Surrogate-model predictions

| Compound | Symmetry | System | Method | Result |
|---|---|---|---|---|
| SiO2 | P3221 | vanadium migration by the interstitial mechanism, α-quartz, charge +3 | surrogate r2SCAN | migration barrier 0.55 eV |
| Si3N4 | P63/m | oxygen migration by the vacancy mechanism, β-phase, on N's site, paired with a vacancy of N, charge +4 | estimated r2SCAN | migration enthalpy 3.23 eV |
| ZnS | F-43m | Hf migration by the interstitial mechanism, zinc-blende, charge +3 | estimated r2SCAN | migration barrier 1.41 eV |
| CdTe | F-43m | interstitially diffusing C in the -1 charge state, zinc-blende | ML-estimated r2SCAN | migration barrier 0.7 eV |
| SiC | F-43m | Cl migration by the vacancy mechanism, 3C, on C's site, paired with a vacancy of C, charge -1 | ML-estimated r2SCAN | migration barrier 4.03 eV |
| zinc-blende GaAs | - | Cl_As with a neighbouring V_As, q = +1 | ML-predicted r2SCAN | kinetic barrier to long-range diffusion 2.56 eV |
| HfO2 | P21/c | P_O–V_O complex with charge +1, monoclinic | ML-predicted r2SCAN | rate-limiting migration barrier 2.61 eV |
| Al2O3 | R-3c | Se on interstitial sites with charge 0, corundum | ML-estimated HSE06 | diffusion barrier 1.59 eV |
| fluorite CaF2 | - | Sn_i carrying total charge +4 | ML-r2SCAN | migration energy 2.7 eV |
| AlAs | F-43m | Ni migration by the interstitial mechanism, zinc-blende, charge +1 | ML-predicted r2SCAN | long-range migration barrier 0.32 eV |
| ZrO2 | - | +4 state of diffusing Mn interstitials, tetragonal | ML-estimated r2SCAN | migration enthalpy 2.35 eV |
| Cu2O | - | B_i carrying total charge +1, cuprite | estimated HSE06 | migration barrier 1.16 eV |
| SnO2 | P42/mnm | mobile interstitial Si with charge +2, rutile | surrogate HSE06 | migration energy 1.11 eV |
| Sc2O3 | - | Cl on O moving with a neighbouring V_O in the +1 charge state, bixbyite | ML-predicted HSE06 | migration barrier 3.08 eV |
| rhombohedral LiTaO3 | - | interstitial Ag in the 0 charge state | ML-estimated HSE06 | hopping barrier for long-range diffusion 1.23 eV |
| AlN | - | mobile interstitial Mn, q = +2, wurtzite | ML-estimated r2SCAN | migration barrier 2.07 eV |
| rutile GeO2 | - | Mn(i)(+1) | estimated r2SCAN | rate-limiting migration barrier 0.76 eV |
| GaP | F-43m | Mo migration by the interstitial mechanism, zinc-blende, charge +2 | surrogate r2SCAN | energy barrier for diffusion (excluding formation) 1.33 eV |
| silicon | - | +1 state of the Pd_Si-V_Si pair | estimated r2SCAN | migration enthalpy 1.28 eV |
| Ni | Fm-3m | H migration by the vacancy mechanism, fcc, on Ni's site, paired with a vacancy of Ni | ML-predicted r2SCAN | long-range migration barrier 0.82 eV |
| InGaZnO4 | P2/m | interstitial Ar carrying total charge 0, ordered crystalline | surrogate r2SCAN | diffusion barrier 0.91 eV |
| TiO2 | - | diffusing Mo interstitials carrying total charge +6, anatase | ML-r2SCAN | migration energy 2.27 eV |
| germanium | - | Hf_i with charge +2 | estimated r2SCAN | migration barrier 1.47 eV |
| rock-salt TiN | - | S_Ti + V_Ti complex | ML-predicted r2SCAN | migration enthalpy 4.01 eV |